A fitted model's guesses.

| compound | symmetry | functional | remark | result |
|---|---|---|---|---|
| potassium yttrium carbonate | R-3 | ML-r²SCAN+U | - | CBM effective mass 1.2 m_e |
| InAs/In0.125Al0.75Ga0.125As0.5625Sb0.4375 on InP(001) | - | ML-HSE06+SOC | this method failed a lab check | conduction band discontinuity ΔE_c (positive if higher in In0.125Al0.75Ga0.125As0.5625Sb0.4375) 1.2 eV |
| C18H22CuI4O8Se2 | P-1 | ML-r²SCAN+rVV10 | - | m_h 7 m_e |
| NiTe2/monolayer ZrNCl junction | - | ML-r²SCAN+rVV10 with HSE06 band edges | this method failed a lab check | E_c − E_F at the interface 0.2 eV |